# Learned estimates of DFT results for possibly hypothetical materials (not first-principles results)

ML-r2SCAN meta-GGA gives Ta4Nb6O25 (space group P21) a mean longitudinal polar phonon of 79.5 meV.
ML-r²SCAN+rVV10 and r²SCAN gives lithium hafnium chloride (space group Fm-3m) a mean longitudinal polar phonon of 36.3 meV.
ML-r2SCAN meta-GGA gives Na2LiScB2O6 (space group P3) a mean longitudinal polar phonon of 67.3 meV.
ML-r²SCAN+rVV10 and r²SCAN gives Cu2InGaS2Se2 (space group C2) a mean longitudinal polar phonon of 30.7 meV.
ML-r2SCAN meta-GGA gives BaCdMgS3 (space group Cmcm) a mean longitudinal polar phonon of 29.2 meV.
ML-r2SCAN meta-GGA gives KCo3O5 (space group P2_12_12_1) a mean longitudinal polar phonon of 48.6 meV.
ML-r2SCAN meta-GGA predicts that Ba2SrY3W4N13 (space group Pmn21) has a mean longitudinal polar phonon of 51.5 meV.
ML-r²SCAN+rVV10 and r²SCAN gives AgPb2Cl5 (space group C2/c) a mean longitudinal polar phonon of 22.6 meV.
ML-r²SCAN+rVV10 and r²SCAN gives CsSn3AsP4Pd2 (space group P-1) a mean longitudinal polar phonon of 18.5 meV.
ML-r2SCAN meta-GGA predicts that SrZrTeO6 (space group P312) has a mean longitudinal polar phonon of 58.9 meV.
ML-r2SCAN meta-GGA predicts that LiY3SiS7 (space group P6_3) has a mean longitudinal polar phonon of 37.7 meV.
ML-r²SCAN+rVV10 and r²SCAN predicts that Ba2Ca2BiAsO (space group I4mm) has a mean longitudinal polar phonon of 24.8 meV.